Machine-learning estimates, not calculations

With ML-predicted r²SCAN+rVV10, we obtain for a film of Ti2AlC(0001) (P6_3/mmc) on Os(10-10) (P6_3/mmc) an interfacial work of separation of 5.88 J m⁻². With ML-predicted r²SCAN+rVV10, we obtain for a film of Sr3SnO(100) (Pm-3m) on AlN(11-20) (P6_3mc) (remark: this method failed a lab check: work of separation) an interfacial work of separation of 2.21 J m⁻². With ML-predicted r²SCAN+rVV10, we obtain for a film of MoB2(10-11) (R-3m) on TiSi2(010) (Cmcm) an interfacial work of separation of 3.97 J m⁻². Calculations on a film of Cr5B3(101) (I4/mcm) on YGe(001) (Cmcm) with ML-predicted r²SCAN+rVV10 yield an interfacial work of separation of 3.04 J m⁻². With ML-predicted r²SCAN+rVV10, we obtain for a film of YCo5(0001) (P6/mmm) on LaB6(111) (Pm-3m) an interfacial work of separation of 2.91 J m⁻². Calculations on a film of Ni5Ge3(110) (C2) on Hf(10-11) (P6_3/mmc) with ML-predicted r²SCAN+rVV10 yield an interfacial work of separation of 4.27 J m⁻². Calculations on P-3m1 PtSe2(0001) on Pm-3m Ca3BiN(110) with ML-predicted r²SCAN+rVV10 (remark: this method failed a lab check: work of separation) yield an interfacial work of separation of 0.83 J m⁻². With ML-predicted r²SCAN+rVV10, we obtain for Fm-3m GeTe(100) on Pnnm RuP2(101) an interfacial work of separation of 1.65 J m⁻². With ML-predicted r²SCAN+rVV10, we obtain for P63/mmc CuS(0001) on P21/m PbTi3O7(001) (remark: this method failed a lab check: work of separation) an interfacial work of separation of 0.85 J m⁻². With ML-predicted r²SCAN+rVV10, we obtain for a film of MgCu2(111) (Fd-3m) on PdSi(101) (Pnma) an interfacial work of separation of 2.8 J m⁻². With ML-predicted r²SCAN+rVV10, we obtain for a film of Cu2O(111) (Pn-3m) on Ba5Ta4O15(0001) (P-3m1) an interfacial work of separation of 0.74 J m⁻². With ML-predicted r²SCAN+rVV10, we obtain for R-3m SrSn2As2(0001) on P63/mmc InGaO3(0001) (remark: this method failed a lab check: work of separation) an interfacial work of separation of 0.48 J m⁻². With ML-predicted r²SCAN+rVV10, we obtain for a film of PdGe(011) (Pnma) on Au2O3(010) (Fdd2) (remark: this method failed a lab check: work of separation) an interfacial work of separation of 2.79 J m⁻². With ML-predicted r²SCAN+rVV10, we obtain for a film of Rh2P(110) (Fm-3m) on Sr2B2O5(001) (P2_1/c) (remark: this method failed a lab check: work of separation) an interfacial work of separation of 1.06 J m⁻². With ML-predicted r²SCAN+rVV10, we obtain for P6/mmm YCo5(0001) on P63/mmc WSe2(0001) (remark: this method failed a lab check: work of separation) an interfacial work of separation of 1.35 J m⁻². With ML-predicted r²SCAN+rVV10, we obtain for a film of GaPO4(10-10) (P3_121) on Fe2O3(01-12) (R-3c) an interfacial work of separation of 0.81 J m⁻². Calculations on Pm-3m YZn(111) on P63/mmc Re(10-10) with ML-predicted r²SCAN+rVV10 yield an interfacial work of separation of 3.62 J m⁻². Calculations on a film of GaN(10-10) (P6_3mc) on ZnV2O6(001) (C2/m) with ML-predicted r²SCAN+rVV10 yield an interfacial work of separation of 1.18 J m⁻². Calculations on R-3m PdCoO2(01-12) on P-3m1 SrZn2As2(10-11) with ML-predicted r²SCAN+rVV10 (remark: this method failed a lab check: work of separation) yield an interfacial work of separation of 0.91 J m⁻². Calculations on the Ta(110)/CdF2(110) (fluorite type) interface with ML-predicted r²SCAN+rVV10 (remark: this method failed a lab check: a work of adhesion's change between two substrates) yield an interfacial work of separation of 2.68 J m⁻². With ML-predicted r²SCAN+rVV10, we obtain for a film of Zn(10-10) (P6_3/mmc) on Li2Te(110) (Fm-3m) (remark: this method failed a lab check: work of separation) an interfacial work of separation of 0.52 J m⁻². With ML-predicted r²SCAN+rVV10, we obtain for a film of Ba2Nb5O9(001) (P4/mmm) on Co(0001) (P6_3/mmc) an interfacial work of separation of 1.84 J m⁻². Calculations on P4/mmm TiAlN2(001) [rock salt (100)] on Fm-3m Ag(110) with ML-predicted r²SCAN+rVV10 yield an interfacial work of separation of 1.82 J m⁻². Calculations on the Mo(110)/Al2SiO5(101) (andalusite type) interface with ML-predicted r²SCAN+rVV10 (remark: this method failed a lab check: a work of adhesion's change between two substrates) yield an interfacial work of separation of 1.41 J m⁻².